# Machine-learning estimates for real and hypothetical materials (not first-principles results)

We ran ML-r²SCAN+U on CdSr2Fe2O6 in I4/mmm, No. 139 (at 300 K) and found that its lattice contribution to thermal conductivity in the isotopically pure limit is 3.5 W/m-K.